Surrogate-model predictions

formula	method	remark	work of separation [J/m²]
I4/mcm W$_{2}$B(101) deposited on Im$\bar{3}$m Mo(111)	surrogate r2SCAN+rVV10	-	5.4
Fm$\bar{3}$m Al(100) deposited on Pm$\bar{3}$m SrMg(100)	surrogate r2SCAN+rVV10	-	1.8
P6$_{3}$/mmc Tc(10$\bar{1}$0) deposited on Ibam Ti$_{6}$Ge$_{5}$(011)	surrogate r2SCAN+rVV10	-	4.3
I41/amd Mo2N(001) on R-3m Y2C(10-14)	surrogate r2SCAN+rVV10	-	2.4
Pm$\bar{3}$m NdCd(100) deposited on Pm$\bar{3}$m HoHg(110)	surrogate r2SCAN+rVV10	-	2.2
Fm$\bar{3}$m Pt(111) deposited on Fm$\bar{3}$m K$_{2}$S(111)	surrogate r2SCAN+rVV10	this method failed a lab check: work of separation	0.6
Im$\bar{3}$m Cs(110) deposited on P2$_{1}$/m HfSe$_{3}$(10$\bar{1}$)	surrogate r2SCAN+rVV10	this method failed a lab check: work of separation	1.1
F$\bar{4}$3m ZnS(111)B deposited on F$\bar{4}$3m GaP(111)B	surrogate r2SCAN+rVV10	-	1.3
Pnnm FeP$_{2}$(101) deposited on Fd$\bar{3}$m ZnCr$_{2}$O$_{4}$(100)	surrogate r2SCAN+rVV10	-	2.1
I4/m Nb$_{5}$Se$_{4}$(100) deposited on Fm$\bar{3}$m HfC(100)	surrogate r2SCAN+rVV10	-	0.8
Pca2$_{1}$ CoAsS(100) deposited on Fm$\bar{3}$m NaH(100)	surrogate r2SCAN+rVV10	-	0.4
Fm$\bar{3}$m KF(100) deposited on P2/c GdTaO$_{4}$(001)	surrogate r2SCAN+rVV10	-	0.9